ML estimates for materials that may not exist (not simulated directly).

We ran ML-r2SCAN on CaPdIn (space group P-62m) and found that its estimated band gap is 0.00 eV.

We ran ML-HSE06 on Ag2GaSe3 (space group Cc) and found that its estimated band gap is 0.00 eV.

When NiMnSe2 (space group P-3m1) is calculated with ML-HSE06, the estimated band gap is 0.66 eV.

When 1L Bi2Te3 on a RuO2(110) electrode is calculated with ML-r²SCAN+rVV10 with HSE06 band edges (remark: this method failed a lab check), the electron barrier is -0.15 eV.

We ran ML-r2SCAN on amorphous In65Ir28Si7 (remark: a learned potential made the glass; the modulus is about 15% above a fully relaxed glass's) and found that its Young's modulus is 72 GPa.

We ran ML-r²SCAN+rVV10 on C12H9N2O5PV (space group P2_1/m) and found that its hole mass is 17.5 m_e.

We ran ML-r²SCAN+rVV10 on Ta-Hf-Lu-O glass (cation ratio Ta:Hf:Lu = 55:30:15) (remark: a learned potential made the glass) and found that its Young's modulus is 109 GPa.

We ran ML-r2SCAN on Mn2PaYO6 (space group P-1) and found that its mean electron mass is 9.8 m_e.

When ThTe(111) [Pm-3m] on a Rb2Se(111) [Fm-3m] substrate is calculated with ML-r²SCAN+rVV10 (remark: this method failed a lab check), the work of separation is 0.71 J/m².

When P63/mmc Dy(10-11) on R-3c Al2O3(0001) is calculated with ML-r²SCAN+rVV10 with HSE06 band edges (remark: this method failed a lab check; 4f levels left out), the electron barrier is 3.13 eV.

When the (112) surface of Hf2Sc25Nb3C20 (space group I4/mcm) is calculated with ML-r2SCAN, the adsorption energy of CO by r2SCAN is -3.51 eV.

When LiAl2SnS5 (space group P1) is calculated with ML-r2SCAN, the mean electron mass is 1.72 m_e.

We ran ML-HSE06 on Bi2SiSe4 (space group R-3m) and found that its estimated band gap is 0.72 eV.

When Ta-Zr-Ge-O glass (cation ratio Ta:Zr:Ge = 51:32:17) is calculated with ML-r²SCAN with HSE06's shift (remark: a learned potential made the glass; this method failed a lab check), the estimated Tauc gap is 4.86 eV.

We ran ML-r2SCAN on Mn in Pt at 650 K and found that its free energy of segregation to grain boundaries is 0.09 eV.

When LiCaBZrF8 (space group I-4) is calculated with ML-HSE06, the energy of formation is -3.49 eV/atom.

When bilayer TaS2Br2 is calculated with ML-r²SCAN+rVV10 (remark: this method failed a lab check), the work of separation is 0.224 J/m².

When the (10-1) surface of KLiZrTe3 (space group P2_1/m) is calculated with ML-r2SCAN, the surface energy is 0.23 J/m2.

When a Ni2In/ZnO(10-10) Schottky contact is calculated with ML-r²SCAN with HSE06 band edges (remark: this method failed a lab check), the electron barrier is 0.07 eV.

When the a-SiO2/a-HfO2 interface with Sc–Sm oxide interlayer (cation ratio 75:25) is calculated with ML-r2SCAN (remark: a learned potential made the glass; this method failed a lab check; the HfO2 is largely crystalline), the threshold shift is -0.225 V.

We ran ML-r²SCAN+rVV10 on NaInSe2(10-14) [R-3m] on a SiO2(10-10) [P3_221] substrate (remark: this method failed a lab check) and found that its work of separation is 1.21 J/m².

We ran an ML model of a learned potential on Si22Sr19.5O48.6N9.9 glass and found that its density is 3.59 g/cm³.

We ran ML-r²SCAN+rVV10 on Si-La-O glass (cation ratio Si:La = 68:32) (remark: a learned potential made the glass) and found that its density is 3.81 g/cm³.

We ran ML-r²SCAN+rVV10 with HSE06 band edges on Re(0001) deposited on Sr-terminated SrSnO3(010) and found that its electron barrier is 0.14 eV.

We ran ML-r2SCAN on the (001) surface of Cs2Mo4O13 (space group P-1) and found that its ionization energy is 6.78 eV.

We ran ML-r²SCAN+D3 on Te-Sb-Se glass (23 at.% Sb and 11 at.% Se, balance Te) (remark: a learned potential made the glass) and found that its formation energy is 0.01 eV/atom.

We ran ML-r²SCAN+rVV10 with HSE06 band edges on P42/mnm Ti2N(111) on I-42d AgGaTe2(110) (remark: this method failed a lab check) and found that its electron barrier is 0.26 eV.

We ran ML-r²SCAN with HSE06 band edges on a vacant aluminum site (Vac(Al)) in ordered TlAlSe0.5S1.5 (space group C2) (remark: further charges may be stable) and found that its transition level above valence band (0/-1) is 0.73 eV.

We ran ML-r²SCAN+rVV10 on MgPuI6 (space group C2/m) and found that its hole mass is 1.46 m_e.

We ran ML-r²SCAN+U on LiMn3FeCuO7 (space group P2_1) and found that its mean electron mass is 2.25 m_e.

We ran ML-r²SCAN+rVV10 on the (21-2) surface of Ca2SrSb2 (space group P2_1/c) and found that its surface energy is 0.68 J/m2.

When the (110) surface of PtO2 (space group P42/mnm) (from the bulk band edges) is calculated with ML-r2SCAN, the ionization energy is 7.32 eV.